ML estimates for materials that may not exist:

ML-r²SCAN with HSE06 band edges gives H in an interstitial position in orthorhombic Ca2ScGaS5 (space group Cmc2_1) (in the growth environment that most promotes this defect) (remark: further charges may be stable) an energy of formation for net charge +1 with the electron chemical potential at the VBM of -0.2 eV.

ML-r²SCAN predicts that Y2Ag3Rh (space group R-3m) has an interband ε2 at 0.5 eV of 70.

ML-r²SCAN predicts that La4N2S3 (space group C2/m) has a reflectance R (hν < Eg) of 0.18.

ML-r²SCAN+U+rVV10 predicts that Ta2Cr2MoO11 (space group P-3m1) (at 300 K) has a thermal diffusivity of the lattice of 3.9 mm²/s.

ML-r²SCAN predicts that tetragonal Zr18Bi6Au2S (space group P4_2/mmc) has a S-wave velocity VS of 2.4 km s⁻¹.

ML-r²SCAN predicts that orthorhombic Cu3Te2S (space group Cmcm) has a density of states at the Fermi level of 0.29 per eV per atom.

ML-r²SCAN predicts that LiZr21Co4Cu14Ge31 (space group P1) has an interband ε2 at 1.25 eV of 29.

ML-r²SCAN predicts that orthorhombic Pd5Ir (space group Cmmm) has an elastic constant C11 of 270 GPa.

ML-r²SCAN+rVV10 shifted to the HSE06 gap predicts that trigonal GaPHCl (space group P-3m1) has a direct absorption edge (α = 1 μm⁻¹) of 3.4 eV.

ML-r²SCAN+rVV10 predicts that tetragonal InTiSe2 (space group P-4n2) has an imaginary part of the dielectric constant at a wavelength of 633 nm of 9.

ML-r²SCAN gives a neutral O vacancy in Ra3Ti3O8 (space group Cmcm) a M_tot(with vacancy) − M_tot(pristine) of 0.02 μB.

ML-r²SCAN predicts that trigonal Sc2Rh2In (space group P-31m) has a frequency of the highest phonon mode of 254 cm^-1.

ML-r²SCAN shifted to the HSE06 gap predicts that rhombohedral Li2HfTeO6 (space group R3) has an ideal solar cell efficiency η (thickness L = 0.5 μm, direct absorption) of 0 %.

ML-r²SCAN gives tetragonal CuGe2YS4 (space group I-42m) a ΔE(VB1–VB2) of 0.26 eV.

ML-r²SCAN predicts that cubic K4Ca6Mg23Sn2Bi3 (space group Fm-3m) has a density of states at the Fermi level of 0.33 per eV per atom.

ML-r²SCAN+rVV10 predicts that tetragonal CeMnO4 (space group I4_1/amd) has a ferromagnetic stabilization energy relative to the lowest competing magnetic order of -6 meV per magnetic atom.

ML-r²SCAN predicts that triclinic Cu4BeO5 (space group P1) has a net magnetic moment μ of 0.00 μB per atom.

ML-r²SCAN+rVV10 with HSE06 band edges gives a cubic CsAu(110)/orthorhombic Ta3N5(001) heterostructure a conduction band lineup (CsAu measured from Ta3N5) of -0.9 eV.

ML-r²SCAN+U predicts that Cs2Rb3PuO6 (space group C2/m) (at 300 K) has a percentage contribution of four-phonon processes to the scattering of heat-carrying phonons of 18.

ML-r²SCAN+rVV10 predicts that La2O2Cl5 (space group Cmmm) has a N(EF) with SOC of 0.23 per eV per atom.

ML-r²SCAN predicts that EuY8Al3Sb3Pt3 (space group P63/mmc) has a net magnetic moment μ of 0.29 μB per atom.

ML-r²SCAN predicts that a (110)-oriented surface of orthorhombic NaLaTa2O7 (space group Ima2) has a directionally averaged tensile surface stress of 0.4 N/m.

ML-r²SCAN gives monoclinic Ca4NbGeB2 (space group Cm) a real dielectric function ε1(633 nm) of -2.

ML-r²SCAN gives rhombohedral ZrMo6Sn4 (space group R-3m) a degree of transport spin polarisation of 4 %.